Zr₂CuGa₂ in P4/mmm by ML-DFT (r2SCAN) => reflectivity for light of wavelength 650 nm 51.6 %
NiAgPt₂ in P4/mmm by ML-DFT (r2SCAN) => d(log moment)/d(log volume) 0.57
non-crystalline Si₀.₄₄Al₀.₄₁Ta₀.₁₅O₁.₈₇ by ML-r2SCAN with HSE06's shift (remark: a learned potential made the glass; this method failed a lab check) => n(633 nm) 1.626
Mn₂ScKO₆ in R3 by ML-r2SCAN+U and HSE06 => highest electromechanical coupling k² in the thickness-shear mode 0.6 %
BaYAlZn₇ in Cmmm by ML-DFT (r2SCAN) => modulus of hydrostatic compression 62 GPa
Mo₂Ca₃Au₃ in Immm by ML-DFT (r2SCAN) => DOS at the Fermi level (SOC included) 0.540 per eV per atom
HgCdTe₂(001) [zincblende (100)]/SiO₂(100) (I-42d) stack by ML-r2SCAN+rVV10 with HSE06 band edges => conduction band offset (HgCdTe₂ relative to SiO₂) -3.39 eV
Ba₂Mg₃Se₄O₇ in Cmcm by ML-r2SCAN shifted to the HSE06 gap => direct absorption onset at α = 1 μm⁻¹ 3.57 eV